These calculated values have been blurred a little, so none is exact

1. SiC (silicon carbide) in P63mc, Cr hopping between interstitial positions, 4H, q = 0: approximate DFT-r2SCAN (remark: At the highest saddle the closed shell isn't the lowest electronic state; If the spin changes on the way, to 2 unpaired electrons, the barrier in r2SCAN in the smaller cell could be as low as 3.01 eV; If the spin changes on the way, to 4 unpaired electrons, the barrier in r2SCAN could be as low as 2.60 eV; If the spin changes on the way, to 4 unpaired electrons, the barrier in HSE06 could be as low as 2.50 eV) migration barrier within the (0 0 1) plane 3.22 eV